Machine-learning estimates, not calculations

With ML-estimated r2SCAN+rVV10, we obtain for a film of LuIr₂(110) on SnSe(100) [Pnma] (remark: this method failed a lab check: work of separation) an interface separation energy of 2.32 J/m².
Calculations on P63/mmc Ho(0001) on P-3m1 ZrS2(0001) with ML-estimated r2SCAN+rVV10 (remark: this method failed a lab check: work of separation) yield an interface separation energy of 2.84 J/m².
Calculations on a film of InP(100) on GaSb(100) with ML-estimated r2SCAN+rVV10 yield an interface separation energy of 2.76 J/m².
With ML-estimated r2SCAN+rVV10, we obtain for a film of TaTe₄(100) on ZrH₂(101) an interface separation energy of 0.95 J/m².
With ML-estimated r2SCAN+rVV10, we obtain for P-3m1 Ta2C(0001) on Fm-3m RbI(110) (remark: this method failed a lab check: work of separation) an interface separation energy of 0.51 J/m².
Calculations on a film of ZrRu(110) on ZnCr₂O₄(100) with ML-estimated r2SCAN+rVV10 (remark: this method failed a lab check: work of separation) yield an interface separation energy of 3.46 J/m².
With ML-estimated r2SCAN+rVV10, we obtain for a Ce(001) coating on Al-terminated Ti₂AlC(0001) (211 MAX structure) (remark: this method has passed no lab check, and failed one on pairs that react) a work of interfacial separation per unit area of 2.43 J/m².
Calculations on P6/mmm LaCu2(0001) on P63/mmc MoSe2(0001) with ML-estimated r2SCAN+rVV10 (remark: this method failed a lab check: work of separation) yield an interface separation energy of 1.09 J/m².
With ML-estimated r2SCAN+rVV10, we obtain for I-42d CdSnAs2(110) on Aea2 Si2CN4(100) an interface separation energy of 0.81 J/m².
Calculations on P63/mmc Ru(10-10) on P-62m TaN(10-10) with ML-estimated r2SCAN+rVV10 yield an interface separation energy of 4.65 J/m².
With ML-estimated r2SCAN+rVV10, we obtain for a film of Tc(0001) on TbZn(111) an interface separation energy of 3.6 J/m².
With ML-estimated r2SCAN+rVV10, we obtain for Fd-3m Ti2C(100) on Pa-3 RuSe2(100) (remark: this method failed a lab check: work of separation) an interface separation energy of 2.54 J/m².